glassy silicon scandium yttrium oxynitride (Sc/(Si+Sc+Y) = 0.3, Y/(Si+Sc+Y) = 0.1, N/(N+O) = 0.37) was studied in ML-DFT (r2SCAN) (remark: a learned potential made the glass), where its formation energy per atom (ΔE_f) equals -2.5 eV/atom.